Rough figures, taken from calculations and perturbed at random

Compound	Space group	Case	Functional	Remark	Result
baddeleyite-type HfO₂	-	defect pair of a F atom occupying an O lattice site and a Ca atom occupying a Hf lattice site	approximate DFT-HSE06	the host may rearrange around Ca_Hf–F_O(+1); the host may rearrange around Ca_Hf(0)	binding energy Eb (isolated defects minus complex) for (Ca_Hf–F_O)• from Ca_Hf× + F_O• 0.56 eV
tetragonal SrTiO3	I4/mcm	La on Sr's site next to interstitial H	approximate DFT-HSE06	sensitive to the host's soft mode; the perfect host can distort, which the reference lacks	binding energy Eb (isolated defects minus complex) for Fermi level at the host's own trapped hole's level -0.21 eV
3C-SiC	-	defect pair of a P atom occupying a Si lattice site and a P atom occupying a Si lattice site	approximate DFT-HSE06	-	binding energy Eb (isolated defects minus complex) for EF at midgap -0.23 eV
m-ZrO₂	-	defect pair of a H interstitial defect and a Zr vacancy	approximate DFT-HSE06	the host may rearrange around v_Zr–H_i(0); the host may rearrange around v_Zr(-1); v_Zr can rearrange into a lower defect	binding energy Eb (isolated defects minus complex) for (V_Zr–Hᵢ)× from V_Zr′ + Hᵢ• 1.33 eV
diamond cubic Si	-	defect pair of a Cu interstitial defect and substitutional Ge	approximate DFT-HSE06	-	binding energy Eb (isolated defects minus complex) for (Ge_Si–Cuᵢ)• from Ge_Si× + Cuᵢ• 0.26 eV
wurtzite GaN	P63mc	Fe on Ga's site next to Li on Ga's site	approximate DFT-HSE06	-	binding energy Eb (isolated defects minus complex) for (Fe_Ga–Li_Ga)′ from Fe_Ga× + Li_Ga′ 0.9 eV
α-quartz SiO2	P3221	C on Si's site next to Ga on Si's site	approximate DFT-HSE06	-	binding energy Eb (isolated defects minus complex) for EF at midgap 0.49 eV
HfZrO₄	Pc	defect pair of an Al atom occupying a Zr lattice site and an Al atom occupying a Hf lattice site, an ordered alloy	approximate DFT-HSE06	-	binding energy Eb (isolated defects minus complex) for (Al_Hf–Al_Zr)′′ from Al_Hf′ + Al_Zr′ 0.15 eV
α-Al₂O₃	-	defect pair of a Ca atom occupying an Al lattice site and a C atom occupying an O lattice site	approximate DFT-HSE06	C_O–Ca_Al(-3) has rearranged away from the named sites	binding energy Eb (isolated defects minus complex) for (C_O–Ca_Al)′′′ from C_O′′ + Ca_Al′ -0.76 eV
A-type La₂O₃	-	defect pair of a Hf atom occupying a La lattice site and a Hf atom occupying a La lattice site	approximate DFT-HSE06	-	binding energy Eb (isolated defects minus complex) for (Hf_La–Hf_La)′′ from Hf_La′ + Hf_La′ 0.2 eV